Estimates for ideal, clean interfaces

At the estimated r2SCAN+rVV10 level, a tetragonal WSi$_{2}$ (001)/orthorhombic Pd$_{3}$S (111) junction shows a W$_{sep}$ of 3.99 J/m2. At the estimated r2SCAN+rVV10 level, a tetragonal Tb$_{2}$O$_{2}$Te (103)/tetragonal SrHCl (001) junction shows a W$_{sep}$ of 0.55 J/m2. According to estimated r2SCAN+rVV10, a film of Pt$_{3}$Sn (111) on Nb-terminated NbB$_{2}$ (0001) (remark: this method has passed no lab check, and failed one on pairs that react) has a W$_{sep}$ of 4.93 J/m2. According to estimated r2SCAN+rVV10, I4/mcm CuAl2(211) on R-3m RbLaS2(10-14) (remark: this method failed a lab check: work of separation) has a W$_{sep}$ of 0.83 J/m2. At the estimated r2SCAN+rVV10 level, a film of Pt (111) on WSi-terminated W$_{5}$Si$_{3}$ (110) (remark: this method has passed no lab check, and failed one on pairs that react) shows a W$_{sep}$ of 5.15 J/m2. At the estimated r2SCAN+rVV10 level, Pm-3m KTaO3(110) on F-43m GaP(100) shows a W$_{sep}$ of 0.76 J/m2. According to estimated r2SCAN+rVV10, I4/mmm Y2BiO2(001) on P-3m1 Nd2O3(0001) (remark: this method failed a lab check: work of separation) has a W$_{sep}$ of 1.43 J/m2. At the estimated r2SCAN+rVV10 level, an orthorhombic HfSi (110)/cubic ZnTe (110) junction (remark: this method failed a lab check: work of separation) shows a W$_{sep}$ of 1.04 J/m2. According to estimated r2SCAN+rVV10, a hexagonal C (0001)/rhombohedral AlF$_{3}$ (0001) junction (remark: this method failed a lab check: work of separation) has a W$_{sep}$ of 0.21 J/m2. At the estimated r2SCAN+rVV10 level, a hexagonal Hf$_{5}$Al$_{3}$N (0001)/cubic AlAs (111)B junction (remark: this method failed a lab check: work of separation) shows a W$_{sep}$ of 2.63 J/m2. At the estimated r2SCAN+rVV10 level, a tetragonal Hf$_{2}$Ge (211)/NaCl-type NdS (100) junction shows a W$_{sep}$ of 1.51 J/m2. According to estimated r2SCAN+rVV10, a cubic TiIr$_{3}$ (110)/orthorhombic Ru$_{2}$Si (010) junction has a W$_{sep}$ of 4.95 J/m2. At the estimated r2SCAN+rVV10 level, Cmcm ScGe(010) on Pnma ZrPtGe(101) shows a W$_{sep}$ of 2.47 J/m2. At the estimated r2SCAN+rVV10 level, a film of Ir (001) on HfN (001) (remark: this method has passed no lab check, and failed one on pairs that react) shows a W$_{sep}$ of 4.56 J/m2. At the estimated r2SCAN+rVV10 level, a monoclinic Ni$_{5}$Ge$_{3}$ (100)/half-Heusler YPtSb (100) junction (remark: this method failed a lab check: work of separation) shows a W$_{sep}$ of 2.6 J/m2. According to estimated r2SCAN+rVV10, an orthorhombic perovskite SrRuO$_{3}$ (010)/tetragonal AlGaAs$_{2}$ (100) [zincblende (110)] junction (remark: this method failed a lab check: work of separation) has a W$_{sep}$ of 1.6 J/m2.